| Compound | Symmetry | Method | Remark | Result |
|---|---|---|---|---|
| Cd2HgMgSe4 | I-42m, No. 121 | ML-HSEsol | - | high-frequency dielectric constant ε∞ 6.11 |
| junction between GaSb and Zn0.5Mg0.5Se0.125Te0.875, coherently strained to (110)-oriented InAs | - | ML-HSE06 + spin-orbit coupling | this method failed a lab check | conduction band offset ΔEc (positive if lower in GaSb) 0.54 eV |
| Sc2CS2 in bilayer form | - | ML-r2SCAN+rVV10 | this method failed a lab check | separation work 0.339 J m⁻² |
| film of β-PbF2 (111) on cubic CuCl (110) | - | ML-r2SCAN+rVV10 | this method failed a lab check | interface separation energy 0.43 J m⁻² |